Neural-network predictions (not simulated directly):

With ML-r2SCAN+rVV10, we obtain for Be2AlO3Br in P4/nmm a shear modulus μ of 47.0 GPa.